Properties predicted by machine learning for known or invented materials (not simulated directly):

Within ML-DFT (r2SCAN), SiO2/HfO2 (amorphous, oxide dipole layer with Ba/La = 50/50) (remark: a learned potential made the glass; this method failed a lab check; the HfO2 is largely crystalline) is found to have a threshold shift of -1.063 V. Within ML-DFT (r2SCAN), a-Al2O3 covered by crystalline Mo3HfC4 (remark: a learned potential made the glass; this method failed a lab check) is found to have an effective work function of 4.08 eV. The (211) facet of tetragonal Zr4CuAl (#124) was studied in ML-DFT (r2SCAN), where its surface energy equals 1.81 J/m2. Within ML-r2SCAN+D3, melt-quenched amorphous SiAsSbSe (atomic ratio Si:As:Sb:Se = 21:9:20:50) (remark: a learned potential made the glass) is found to have a predicted gap without tail states of 1.67 eV. monoclinic Ag3Te3AsP2 (#12) was studied in ML-optB86b-vdW, where its predicted band gap equals 0.00 eV. Within ML-hybrid DFT (HSE06), MgNi2FeC (P4/mmm) is found to have a predicted band gap of 0.00 eV. P21/c SrBiO3(10-1) on Fd-3m Co3O4(100) was studied in ML-r2SCAN+rVV10 with HSE06 band edges, where its valence offset (film less substrate) equals 0.69 eV. 1L-GaSe in contact with TiN(100) was studied in ML-r2SCAN+rVV10 with HSE06 band edges (remark: this method failed a lab check), where its electron barrier equals 0.26 eV. WS2(0001) (P63/mmc) contacted by LiGa(110) (Fd-3m) was studied in ML-r2SCAN+rVV10 with HSE06 band edges (remark: this method failed a lab check), where its electron barrier equals 0.42 eV. Within ML-r2SCAN+rVV10, the (010) facet of orthorhombic RbHf3NbGaC2 (#64) is found to have a surface energy of 0.17 J/m2. Within ML-DFT (r2SCAN), the (111) facet of monoclinic Mg5CdSe6 (#12) (from the bulk band edges) is found to have an ionization energy of 5.35 eV. orthorhombic Li2BaGeTeS3 (#48) was studied in ML-r2SCAN+rVV10, where its predicted band gap equals 1.78 eV. Within ML-DFT (r2SCAN), amorphous SiO2/HfO2 with an oxide layer of 75% Mo and 25% Sm (remark: a learned potential made the glass; this method failed a lab check; the HfO2 is largely crystalline) is found to have a threshold shift of -0.301 V. Within ML-DFT (r2SCAN), trigonal K2LaS2 (#164) is found to have a shear modulus of 9.4 GPa. the interface of AlxGa1−xAs (x = 0.4375) with InxGa1−xAs (x = 0.25), (001) orientation, at the in-plane lattice constant of GaAs was studied in ML-HSE06 with spin–orbit coupling (remark: this method failed a lab check), where its hole barrier from the first layer into the second equals -0.35 eV. orthorhombic KFeUSe3 (#63) was studied in ML-r2SCAN+rVV10, where its plasma frequency equals 1.44 eV.